(Gd,U)Ox-inserted amorphous SiO₂/HfO₂ (inserted cations: 75% Gd, 25% U) was studied in ML-DFT-r2SCAN (remark: a learned potential made the glass; this method failed a lab check; the HfO2 is largely crystalline), where its threshold voltage shift equals -0.306 V. Within ML-DFT-r2SCAN, (B,Tm)Ox-inserted amorphous SiO₂/HfO₂ (inserted cations: 50% B, 50% Tm) (remark: a learned potential made the glass; this method failed a lab check; the HfO2 is largely crystalline) is found to have a threshold voltage shift of -0.191 V. Within ML-DFT-r2SCAN, (Nb,Ce)Ox-inserted amorphous SiO₂/HfO₂ (inserted cations: 75% Nb, 25% Ce) (remark: a learned potential made the glass; this method failed a lab check; the HfO2 is largely crystalline) is found to have a threshold voltage shift of -0.384 V. Within ML-DFT-r2SCAN, (Nb,Zr)Ox-inserted amorphous SiO₂/HfO₂ (inserted cations: 50% Nb, 50% Zr) (remark: a learned potential made the glass; this method failed a lab check; the HfO2 is largely crystalline) is found to have a threshold voltage shift of -0.114 V. Within ML-DFT-r2SCAN, (Pm,W)Ox-inserted amorphous SiO₂/HfO₂ (inserted cations: 75% Pm, 25% W) (remark: a learned potential made the glass; this method failed a lab check; the HfO2 is largely crystalline) is found to have a threshold voltage shift of -0.403 V. (Nb,Eu)Ox-inserted amorphous SiO₂/HfO₂ (inserted cations: 75% Nb, 25% Eu) was studied in ML-DFT-r2SCAN (remark: a learned potential made the glass; this method failed a lab check; the HfO2 is largely crystalline), where its threshold voltage shift equals -0.209 V. Within ML-DFT-r2SCAN, a-SiO₂/a-HfO₂ (oxide layer: 50% B + 50% Nb, 10.9×10¹⁴ cations/cm²) (remark: a learned potential made the glass; this method failed a lab check; the HfO2 is largely crystalline) is found to have a threshold voltage shift of -0.192 V. amorphous SiO2/HfO2 with an oxide layer of 75% Rb and 25% Sc was studied in ML-DFT-r2SCAN (remark: a learned potential made the glass; this method failed a lab check; the HfO2 is largely crystalline), where its threshold voltage shift equals -1.669 V.